| Compound | Symmetry | Method | Permittivity at 633 nm (ε2) |
|---|---|---|---|
| strontium tin germanide SrSnGe | #194 | ML-r²SCAN | 18 |
| thallium copper protactinium sulfide TlCuPaS4 | #11 | ML-r²SCAN | 10 |